Estimates, from a fitted model

For each compound: ML-estimated formation enthalpy [eV/at.]; ML-estimated Debye temperature θ_D [kelvin]; ML-estimated compression modulus [GPa]; ML-estimated average volume per atom [Å³]
InTeCl, -0.80, 149, 21.2, 32
Cr4C, -0.10, 598, 143, 10.4
Sn2Mg, -0.14, 203, 42.1, 25
SeBiCl, -0.67, 149, 30.0, 27
Bi3Zr5, -0.58, 198, 94, 24
Eu3SbO7, -2.99, 400, 151, 13.6
MoSeO4, -1.44, 287, 39.4, 14.3
Sc3In2, -0.52, 280, 73, 23